Output of a DFT surrogate for possibly hypothetical materials

amorphous Si$_{0.48}$Mg$_{0.39}$Sr$_{0.13}$O$_{1.04}$N$_{0.29}$
functional: ML-r2SCAN
remark: a learned potential made the glass
estimated energy gap including band tails: 3.33 eV

gallium arsenide (space group P6$_3$mc), $\mathrm{Ga_{As}}$
functional: ML-HSE06
remark: further charges may be stable
(1+/0) thermodynamic transition level above the valence band edge: 0.07 eV

CuAlAs$_2$S$_6$ (2-1-12) (space group P-31c)
functional: ML-r²SCAN+rVV10
E$_{surf}$: 0.32 J/m²

Zn$_2$Sn$_2$SbAs$_3$ (space group C2)
functional: ML-HSE06 with spin-orbit coupling
estimated electronic band gap: 0.39 eV

MnCo6As4 (space group P-6m2)
functional: ML-r2SCAN
bulk modulus: 168 GPa

Hf$_2$PO$_6$ (space group Pnnm)
functional: ML-r²SCAN+U and HSE06
high-frequency dielectric constant ε$_∞$: 3.61

Pt3SeS2 (space group Cmcm), (100) surface
functional: ML-r2SCAN
work function Φ: 5.51 eV

La$_2$PdGe$_6$ (space group Cmce)
functional: ML-r2SCAN
bulk modulus: 88 GPa